compound; space group; case; functional; result
monoclinic As4S3 (tetraarsenic trisulfide); #11; -; ML-r2SCAN+rVV10; isotropic average of the lattice thermal conductivity tensor at room temperature without isotopic disorder (phonon Boltzmann equation, r2SCAN meta-GGA) 1.11 W/(m K)
Y6WGe2S14; P1; at 300 K; ML-r2SCAN; κL (isotopically pure) 1.37 W/(m K)
monoclinic Co2(OH)3Cl (cobalt hydroxychloride); #12; 300 K; ML-r2SCAN+U; κL (isotopically pure) 4.8 W/(m K)
rhombohedral Lu2GeO5; #160; 300 K; ML-r2SCAN; κL (isotopically pure) 5.1 W/(m K)
trigonal SrBa2Sb2; #164; 300 K; ML-r2SCAN+rVV10; κL (isotopically pure) 1.11 W/(m K)
trigonal ZrMnCr2P2O10; #164; temperature: 300; ML-r2SCAN; isotropic average of the lattice thermal conductivity tensor at room temperature without isotopic disorder (phonon Boltzmann equation, r2SCAN meta-GGA) 4.7 W/(m K)
orthorhombic AgHg2GaS4; #31; -; ML-r2SCAN; isotropic average of the lattice thermal conductivity tensor at room temperature without isotopic disorder (phonon Boltzmann equation, r2SCAN meta-GGA) 0.46 W/(m K)
monoclinic BiScSiO5; #15; temperature: 300; ML-r2SCAN; isotropic average of the lattice thermal conductivity tensor at room temperature without isotopic disorder (phonon Boltzmann equation, r2SCAN meta-GGA) 3.19 W/(m K)
trigonal LaLu2InO6; #147; -; ML-r2SCAN; isotropic average of the lattice thermal conductivity tensor at room temperature without isotopic disorder (phonon Boltzmann equation, r2SCAN meta-GGA) 5.2 W/(m K)
MgBe2Br6; I-42d; -; ML-r2SCAN; isotropic average of the lattice thermal conductivity tensor at room temperature without isotopic disorder (phonon Boltzmann equation, r2SCAN meta-GGA) 0.71 W/(m K)
orthorhombic RbAlF4 (rubidium tetrafluoroaluminate); #59; 300 K; ML-r2SCAN; κL (isotopically pure) 2.86 W/(m K)
triclinic Ba5P2O2; #2; -; ML-r2SCAN; isotropic average of the lattice thermal conductivity tensor at room temperature without isotopic disorder (phonon Boltzmann equation, r2SCAN meta-GGA) 0.78 W/(m K)